A fitted model's guesses for materials that may not exist (not simulated directly):

At the ML-r2SCAN+rVV10 level, La₆BiAs₃Te₂ (space group #12) shows a predicted band gap of 0.00 eV.
At the ML-r2SCAN+rVV10 level, a MnInAlS₄(110) slab (space group #82) (from the bulk band edges) shows a valence band maximum below the vacuum level of 6.81 eV.
At the ML-r2SCAN+rVV10 level, Cs₂NaPaSe₄ (space group #10) shows an effective mass of electrons of 8.0 m₀.
According to ML-DFT-r2SCAN, BaHfSc₂Te₃S₃ (space group #2) has a predicted band gap of 0.89 eV.
According to ML-r2SCAN+rVV10, the InSe bilayer (remark: this method failed a lab check) has an interlayer separation energy of 0.240 J m-2.
At the ML-DFT-r2SCAN level, the a-SiO₂–crystalline ZrN interface (remark: a learned potential made the glass; this method failed a lab check) shows an effective metal work function of 3.12 eV.
According to ML-DFT-r2SCAN, the a-HfO₂–crystalline OsPt interface (remark: a learned potential made the glass; this method failed a lab check) has an effective metal work function of 5.04 eV.
According to ML-DFT-HSE06, Rb₄HgSe₃ (space group #159) has an ε∞ of 3.72.